melt-quenched amorphous Si0.36Ti0.32In0.23Sn0.09Ox | ML-r2SCAN meta-GGA (remark: a learned potential made the glass) | static dielectric constant: 12.0
orthorhombic CrFe3Sb6As2S24(211) in Imma | ML-r2SCAN meta-GGA | work function: 5.46 eV